## SnPtS2 (Pmna), temperature: 300
ML-r2SCAN meta-GGA results
isotopically pure average lattice thermal conductivity at 300 K (r2SCAN, BTE): 5 W m-1 K-1

## Dy2O2Te (P-3m1), temperature: 300
ML-r2SCAN meta-GGA results
isotopically pure average lattice thermal conductivity at 300 K (r2SCAN, BTE): 11 W m-1 K-1

## MgCd3Te8 (magnesium cadmium telluride) (R-3), at 300 K
ML-r2SCAN+rVV10 results
phonon thermal conductivity of the isotopically pure crystal: 0.9 W m-1 K-1

## CrMoO6 (chromium molybdenum oxide) (P-1), at 300 K
ML-r2SCAN meta-GGA results
phonon thermal conductivity of the isotopically pure crystal: 4 W m-1 K-1

## KBaYS3 (C2/m), at 300 K
ML-r2SCAN meta-GGA results
phonon thermal conductivity of the isotopically pure crystal: 3.0 W m-1 K-1

## C38H30CuN4O4 (P-1)
ML-r2SCAN meta-GGA results
isotopically pure average lattice thermal conductivity at 300 K (r2SCAN, BTE): 1.7 W m-1 K-1

## Ge4Te3Se (R3m)
ML-r2SCAN meta-GGA results
isotopically pure average lattice thermal conductivity at 300 K (r2SCAN, BTE): 2.2 W m-1 K-1

## SrTi4O9 (strontium titanium oxide) (Pmmn), at 300 K
ML-r2SCAN meta-GGA results
phonon thermal conductivity of the isotopically pure crystal: 2.7 W m-1 K-1